Ba6Li15Ga4Ge4 [No. 26] by ML-DFT-r2SCAN → density 3.59 g/cm³
Sr2Ni2In [C2/c] by ML-DFT-r2SCAN → density 5.70 g/cm³
Na3Zn2AuO6 [No. 12] by ML-DFT-r2SCAN → density 6.17 g/cm³
PtMn2 [Amm2] by ML-rev-vdW-DF2 → density 12.5 g/cm³